Learned estimates of DFT results.

We ran ML-r2SCAN on B in Rh at 800 K and found that its free energy of segregation to grain boundaries is -1.14 eV.

When Bi4Cd4LiAtO13 [C2, no. 5] is calculated with ML-r2SCANh, the static dielectric constant is 23.3.

When Ca_Zn in Zn4O9P2 [P21/c, no. 14] (at the chemical potential limit most favorable to the defect) is calculated with ML-r2SCAN with HSE06 band edges (remark: further charges may be stable), the formation energy with Fermi level in mid gap is 0.85 eV.

We ran ML-r2SCAN+rVV10 on Ba5N2Te2 [C2/m, no. 12] and found that its bulk modulus is 32.3 GPa.

We ran ML-r2SCAN on the (0001) YAuHo surface [P-62m, no. 189] and found that its adsorption energy of H by r2SCAN is -1.14 eV.

We ran ML-r2SCAN+D3 on amorphous Al18S82 (remark: a learned potential made the glass) and found that its predicted gap without tail states is 2.01 eV.

When the (102) SnCaAsP surface [I212121, no. 24] is calculated with ML-RPBE, the adsorption energy of OH by RPBE is -0.66 eV.

We ran ML-HSE06 on Ra2MnO3 [C2/c] and found that its predicted band gap is 3.14 eV.

We ran ML-r2SCAN on CeSi7O16 [R-3m, no. 166] and found that its static dielectric constant is 6.7.

When amorphous W54Mo35Zn11 oxynitride with 50% N is calculated with ML-r2SCAN+rVV10 (remark: a learned potential made the glass), the density is 7.29 g/cm³.

We ran ML-r2SCAN+rVV10 on amorphous H-C-Si (45 at.% C and 9 at.% Si, balance H, ρ = 1.973 g/cm³) (remark: a learned potential made the glass) and found that its formation energy is 0.12 eV/atom.

We ran ML-r2SCAN on OsTi24Si7 [Pm-3m, no. 221] and found that its bulk modulus is 140 GPa.

We ran ML-r2SCAN+rVV10 with HSE06 band edges on SrIn2P2(0001) (P63/mmc) with a Pt(110) (Fm-3m) overlayer (remark: this method failed a lab check) and found that its electron barrier is 0.97 eV.

When TlRb2CsBr4 [P2/m, no. 10] is calculated with ML-r2SCAN+rVV10, the hole mass is 3.8 m_e.

We ran an ML model of the study of a defect (r2SCAN, against HSE06's band edges, with one trapped carrier's self-interaction removed) on interstitial Li in Bi12GeO20 [I23] (remark: further charges may be stable) and found that its defect's formation energy in mid-gap, under the growth that favours it is 0.55 eV.

We ran ML-r2SCAN+rVV10 on Ir(001) deposited on orthorhombic perovskite-structured LaInO3(001) (remark: this method failed a lab check) and found that its work of separation is 2.36 J/m².

When the LaxBi1−xAlO3 (x = 0.5)/NaSbO3 interface, strained to Ca0.5Pb0.5Zr0.5Ge0.5O3 (001) is calculated with an ML model of a dielectric-dependent hybrid+SOC (remark: this method failed a lab check), the hole barrier from the first layer into the second is 0.86 eV.

We ran ML-r2SCAN on the (211) CuRhCa surface [Imma, no. 74] and found that its work function is 3.36 eV.

We ran ML-RPBE on the (130) Sm2SrS4 surface [Cmcm, no. 63] and found that its adsorption energy of C by RPBE is 4.59 eV.

We ran ML-r2SCAN on ReB2 on InAlAs2(001) and found that its interface energy is 2.74 J/m².

We ran an ML model of the study of adsorption in HSE06+D4 (starting from r2SCAN's structures) on the (10-11) surface of NiP2O6 [P-31m] and found that its adsorption energy of H2O by HSE06+D4 is -1.35 eV.

We ran ML-r2SCAN+rVV10 on amorphous B0.38La0.3Al0.24Hf0.08O1.54 (remark: a learned potential made the glass) and found that its density is 4.65 g/cm³.

We ran ML-r2SCAN on amorphous Zr0.69La0.18Fe0.13 (remark: a learned potential made the glass) and found that its density is 6.56 g/cm³.

When Au3La5Ba5Cl2O15 [P-1, no. 2] is calculated with ML-HSE06 (remark: without LO-TO splitting), the highest zone-center phonon frequency is 668 cm-1.